| compound | space group | method | formation energy [eV/atom] |
|---|---|---|---|
| orthorhombic La2AmCuHgS7 | Cmc2_1 | ML-r2SCAN | -1.53 |
| AgGeAsSe3 | P21/m | ML-r2SCAN+rVV10 | -0.10 |
| SrPdBi | Pnma | ML-r2SCAN+rVV10 | -0.84 |
| VCu2SiIrPd6 | Pmm2 | ML-r2SCAN | -0.28 |